ML-DFT-r2SCAN predicts that a-SiO₂/(Lu,Te)O_x/a-HfO₂ (Lu:Te = 75:25 in the interlayer) (remark: a learned potential made the glass; this method failed a lab check; the HfO2 is largely crystalline) has a Vth change of -0.321 V.
ML-DFT-r2SCAN gives the (110) surface plane of triclinic VSb₃O₇ [P1̄] an ionization potential (IP) of 5.95 eV.
ML-DFT-HSE06 predicts that orthorhombic AsS₂F [Pnna] has an estimated E_gap of 2.72 eV.
ML-r2SCAN with HSE06 band edges gives selenium on the phosphorus site in monoclinic Ca₃Si₈P₁₄ [P2₁/c] (remark: further charges may be stable) a transition level ε(0/+) measured from the VBM of 1.13 eV.
ML-r2SCAN+rVV10 gives monoclinic K₂ThI₈ [C2/m] an estimated E_gap of 1.89 eV.
ML-DFT-r2SCAN gives tetragonal Li₂MgNi₄O₆ [P4/ncc] a hole effective mass m_h* of 1.87 m₀.
ML-r2SCAN+rVV10 predicts that amorphous SiCaON (25.1 at.% Si, 17.5 at.% Ca, 36.7 at.% O and 20.7 at.% N) (remark: a learned potential made the glass) has a formation energy per atom of -2.48 eV per atom.
ML-r2SCAN+rVV10 with HSE06 band edges predicts that Cu(001) on SrF2(110) (fluorite structure) has an n-type Schottky barrier of 3.85 eV.
ML-DFT-r2SCAN gives Mg2ZnWN4 [I-42m] a shear modulus μ of 68 GPa.
ML-r2SCAN with hybrid band edges gives the 1L MoSe₂–a-Al₀.₈Si₀.₂O₁.₆ interface (remark: a learned potential made the glass; this method failed a lab check) a conduction band offset ΔE_c (positive if lower in MoSe₂) of 1.81 eV.
ML-r2SCAN+rVV10 predicts that amorphous Si93Ba7 oxynitride with 9% N (remark: a learned potential made the glass) has a formation energy per atom of -2.79 eV per atom.
ML-DFT-r2SCAN predicts that amorphous lanthanum gallium hafnium zirconium oxide (Ga/(La+Ga+Hf+Zr) = 0.29, Hf/(La+Ga+Hf+Zr) = 0.21, Zr/(La+Ga+Hf+Zr) = 0.08) (remark: a learned potential made the glass) has a low-frequency dielectric constant of 20.0.
ML-r2SCAN+rVV10 with HSE06 band edges predicts that a P6₃mc ZnO(101̄0)/P2₁/m TiS₃(101) heterostructure has a valence band offset ΔE_v (positive if lower in TiS₃) of -1.25 eV.
ML-r2SCAN+rVV10, quasi-harmonic to first order gives tetragonal InAl₃Sb₄ [I4̄2m] an α_V/3 at 300 K (r2SCAN) of 4.9 ppm/K.
ML-r2SCAN with HSE06 band edges gives magnesium on the zinc site in tetragonal RbLiZnS₂ [I4̄m2] (remark: further charges may be stable) a transition level ε(0/+) measured from the VBM of 0.12 eV.
ML-r2SCAN+rVV10 gives tetragonal Cs₂K₄Na₃As₃Se₈O₄ [I4̄2m] an electron effective mass m* of 0.62 m₀.